Estimates, from a fitted model

Columns: ML-estimated lattice thermal conductivity [W m⁻¹ K⁻¹]; ML-estimated highest phonon frequency ω_max [cm⁻¹]
RuGe0.19Sb2Te0.81 (Im-3), 1.36 238
GeSbTe3 (R-3), 0.77 271
Ge2Te0.4S0.6Se (R3m), 0.83 262
AgAlGeSe4, 1.42 364
Bi3Pd (Pnma), 0.88 139
CuIn0.5Al0.5Te2, 4.28 311
CaPdB, 5.7 724
SnCdLi6N4, 5.2 626
OsSn3, 2.20 208
Pb0.81Sn0.19S, 0.74 183
Sr0.94Fe3.8Os0.2Sb12.08, 1.62 248
Bi2IN, 1.19 430
Zr5Te8, 3.45 221
Cu3Fe6Sb3S3O11, 3.61 655
Cu3PS2.2Se1.8, 2.22 469
HgCdGeS4, 1.20 403